1. K₃AuNp₂O₉ in P3̄m1: ML-r2SCAN meta-GGA hole density of states mass 12.0 m_e
2. Hf₁₂Mg₃SnO₂₈ in Pca2₁: ML-r2SCAN meta-GGA hole density of states mass 5.6 m_e
3. K₂MgZnAs₂ in Ibam: ML-r2SCAN+rVV10 hole density of states mass 2.30 m_e
4. KTl₂NpCl₅ in Immm: ML-r2SCAN+U+rVV10 hole density of states mass 7.4 m_e
5. CoCr₂Mn₃(PO₄)₆ in P1: ML-r2SCAN+U hole density of states mass 4.9 m_e
6. MgNiO₃ in Pnma: ML-r2SCAN+U hole density of states mass 4.5 m_e
7. NaLi2PuBr8 in P2/m: ML-r2SCAN+rVV10 hole density of states mass 4.4 m_e
8. C9H11I2NO2 in P-1: ML-r2SCAN+rVV10 hole density of states mass 6.1 m_e